Source of all values: a machine-learned model estimating the named method's output, not calculations or measurements. Some random noise has been added.

For a Mn–Zr defect pair (Mn_{Si}–Zr_{Si}) in Si, the ML-HSE06 binding energy of the complex (neutral defects, positive = bound) is 1.8 eV.
System: the Alᵢ-W_Ge associate in α-germanium; functional: ML-HSE06; binding energy (positive if they attract) (between neutral defects): about 1.9 eV.
Modelling the Moᵢ–Feᵢ complex in α-Ge with ML-HSE06, one finds that the pairing energy (neutral defects, energy cost of separating the pair) is 1.45 eV.
For substitutional La adjacent to substitutional W (LaGe–WGe) in diamond-cubic germanium, the ML-HSE06 binding energy of the complex for neutral defects (energy cost of separating the pair) is 1.93 eV.
The table lists the ML-HSE06 interstitial trapping energy (energy before capture minus energy after, neutral charge states throughout) for interstitial Au added to the vacancy-centred Bi2V cluster in Ge (germanium) as 3.0 eV.
In this work, the binding energy of the complex (neutral pair from neutral constituents, energy cost of separating the pair) for the (Ta(Ge)–B(Ge)) defect complex in zinc-blende SiGe (F-43m, compositionally ordered alloy) at the ML-HSE06 level is about 1.11 eV.
